Compound, Space group, Theory, Plasma frequency [eV]
La48Mg7Co16Pd, P6/mmm, ML-DFT-r2SCAN, 1.6
ScAg3, Pmmn, ML-DFT-r2SCAN, 4.4
In2YF8, C2/m, ML-DFT-r2SCAN, 2.4
Eu2YbNbO6, P-3m1, ML-DFT-r2SCAN, 0.4
HfZr3Re2W6, Fm-3m, ML-DFT-r2SCAN, 5.3
Co3PdCu4Be2, P4/mmm, ML-DFT-r2SCAN, 5.1
Hf2SnP, P63/mmc, ML-DFT-r2SCAN, 4.4
Ca3AgZn4, Pn-3, ML-DFT-r2SCAN, 3.7
Ta5W17GaTe, I4mm, ML-DFT-r2SCAN, 3.7
V5Y, C2/m, ML-DFT-r2SCAN, 2.4
Sr3PtAg, P21/c, ML-DFT-r2SCAN, 2.1
VPd12Ga3, P4/mmm, ML-DFT-r2SCAN, 3.1
Hf2Ta3Ga4, Cm, ML-DFT-r2SCAN, 2.9
Pb3TiO4, Cmc21, ML-r2SCAN+U, 2.6
Ga3Pd4Si4, Immm, ML-DFT-r2SCAN, 4.8
HfNi2ZnAl4, I4/mmm, ML-DFT-r2SCAN, 4.5
BaMg4Ag, Cmmm, ML-DFT-r2SCAN, 4.3
LiCuAl4, I4/mmm, ML-DFT-r2SCAN, 7.1
Sr2ZnGa3, Fmmm, ML-DFT-r2SCAN, 3.8
Y4V6Ga6Si3, I-43m, ML-DFT-r2SCAN, 1.2
FeSi4Au3, P4mm, ML-DFT-r2SCAN, 3.9
MnFe2Ga3, P4/mmm, ML-DFT-r2SCAN, 3.2
Ti3CBi, Cmcm, ML-DFT-r2SCAN, 2.9
LaNi2Ga5, Immm, ML-DFT-r2SCAN, 5.0